Estimates from a network trained on simulations for real and hypothetical materials (not first-principles results):

When the scandium nickel arsenide ScNi<sub>4</sub>As<sub>3</sub> (space group P4/mmm, no. 123) is calculated with ML-DFT-r2SCAN, the shear modulus G is 39.7 GPa.
When the tantalum boride TaB (space group Cmcm, no. 63) is calculated with ML-DFT-r2SCAN (remark: without LO-TO splitting), the maximum zone-center phonon frequency (no LO-TO splitting) is 667 cm⁻¹.
When Hf<sub>0.6</sub>Mg<sub>0.4</sub>O<sub>1.6</sub>/GaN is calculated with ML-r²SCAN with hybrid band edges (remark: a learned potential made the glass; this method failed a lab check), the conduction band offset (CBO, the insulator relative to the semiconductor) is 1.85 eV.
When a ScNiGa<sub>2</sub>/AlN(0001) stack is calculated with ML-DFT-r2SCAN, the interfacial energy σ is 1.64 J/m².
When a (111) slab of intermetallic Mg<sub>2</sub>MnGa (space group Ia-3, no. 206) is calculated with ML-DFT-r2SCAN, the E<sub>surf</sub> is 0.94 J/m².
We ran ML-DFT-PBEsol on a (101) slab of vanadium ruthenium rhodium silicide VRuRh<sub>2</sub>Si<sub>2</sub> (space group P2<sub>1</sub>/m, no. 11) and found that its work function φ is 4.71 eV.
We ran ML-DFT-r2SCAN on intermetallic Ti<sub>2</sub>Cu<sub>3</sub>Al<sub>3</sub> (space group Pmmm, no. 47) and found that its plasma frequency is 3.92 eV.
We ran ML-r²SCAN+rVV10 on tetragonal TaAs(001) on top of orthorhombic GeAsSe(001) (remark: this method failed a lab check) and found that its interface separation energy is 2.54 J/m².
We ran ML-r²SCAN+rVV10 with HSE06 band edges on the rhombohedral Ga<sub>2</sub>O<sub>3</sub>(10-11)/TiO<sub>2</sub>(101) (P4<sub>2</sub>/mnm) heterojunction, fit 4 and found that its valence band lineup (film measured from the substrate) is -1.12 eV.
When Ba2TiS4 (space group P21/m) is calculated with ML-DFT-r2SCAN, the hole effective mass is 1.47 m₀.
We ran ML-DFT-r2SCAN on the strontium lanthanum indium selenide Sr<sub>2</sub>LaInSe<sub>5</sub> (space group P4/nmm, no. 129) and found that its shear modulus G is 21.5 GPa.
We ran ML-DFT-r2SCAN on the Au_Mg + Mg_Au antisite pair in intermetallic Y<sub>3</sub>Au<sub>7</sub>Mg<sub>4</sub> (space group C2/m, no. 12) (charge: 0) and found that its E<sub>f</sub> (close antisite pair) is 0.63 eV.
When USc3Rb3Se8 (space group R-3m) is calculated with ML-DFT-HSE06, the estimated band gap E<sub>g</sub> is 2.19 eV.
When melt-quenched amorphous S-Te-As-Sb (26 at.% Te, 16 at.% As and 15 at.% Sb, balance S) is calculated with an ML model of a learned potential, the dens. is 4.33 g cm⁻³.
When Se<sub>Zn</sub> in strontium zinc selenide Sr<sub>2</sub>ZnSe<sub>3</sub> (space group Cc, no. 9) is calculated with ML-DFT-HSE06 (remark: further charges may be stable), the (+1/0) level relative to the valence band maximum is 0.66 eV.
When the calcium aluminum gallium oxide Ca<sub>3</sub>AlGaO<sub>6</sub> (space group P-1, no. 2) is calculated with ML-DFT-HSE06, the ε<sub>inf</sub> is 3.34.
When Ba<sub>3</sub>CoC<sub>3</sub>O<sub>3</sub> (space group P6<sub>3</sub>/m, no. 176) is calculated with ML-DFT-r2SCAN (remark: without LO-TO splitting), the maximum zone-center phonon frequency (no LO-TO splitting) is 1748 cm⁻¹.
We ran ML-r²SCAN+rVV10 on Sn<sub>5</sub>Tl<sub>3</sub>Cl<sub>3</sub>F<sub>10</sub> (space group Cmcm, no. 63) and found that its hole effective mass is 2.09 m₀.
We ran ML-DFT-HSE06 on Fr2RbTlF4 (space group P2/m) and found that its estimated band gap E<sub>g</sub> is 4.96 eV.
When Si hopping between interstitial positions in zinc nickel silicide Zn<sub>7</sub>NiSi<sub>16</sub> (space group Fm-3m, no. 225) (path: the easiest) is calculated with ML-r²SCAN on a learned potential's paths, the migration energy is 0.70 eV.
When orthorhombic AlInN<sub>2</sub>(100) [wurtzite (11-20)] on top of cubic InSb(110) is calculated with ML-r²SCAN+rVV10 (remark: this method failed a lab check), the interface separation energy is 0.98 J/m².
We ran ML-DFT-r2SCAN on Ir<sub>2</sub>TlAl<sub>3</sub>Ta<sub>3</sub>Y<sub>3</sub> (space group F-43m, no. 216) and found that its E<sub>f</sub> is -0.49 eV/atom.
We ran ML-PBEsol + SOC on Nb<sub>9</sub>Y<sub>5</sub>Si<sub>4</sub>C<sub>9</sub> (space group C2/m, no. 12) and found that its ρ(300 K) is 82 μΩ·cm.
When SnMg<sub>2</sub>SiAs<sub>4</sub> (space group I-4, no. 82) is calculated with ML-DFT-r2SCAN, the shear modulus G is 28.4 GPa.